Machine-learning estimates, not calculations

Compound, Space group, Case, Functional, Remark, ε(1+/0) − Ev [eV]
4H-SiC, P63mc, Al on Si's site next to interstitial N, estimated hybrid DFT (HSE06), shallow levels aren't counted, 0.53